Estimates for ideal, clean interfaces

| Crystal | Theory | Remark | Work of separation [J/m2] |
|---|---|---|---|
| β-Mo<sub>2</sub>N(001) with an orthorhombic V<sub>2</sub>B<sub>3</sub>(010) overlayer | ML-estimated r2SCAN+rVV10 | - | 6.4 |
| hexagonal YCu<sub>5</sub>(10-10) with a hexagonal V<sub>2</sub>AlC(0001) overlayer | ML-estimated r2SCAN+rVV10 | - | 3.6 |
| YAlO<sub>3</sub>(010) covered by Os(0001) | ML-estimated r2SCAN+rVV10 | this method failed a lab check: a work of adhesion's change between two substrates | 2.2 |
| CoSi(110) covered by Pd(111) | ML-estimated r2SCAN+rVV10 | this method has passed no lab check, and failed one on pairs that react | 3.9 |